Estimated by a model fitted to DFT

surrogate r²SCAN+rVV10 predicts that the bcc Mo(100)/C15 LuIr2(110) interface has a work of separation per unit area of 5.19 J/m^2.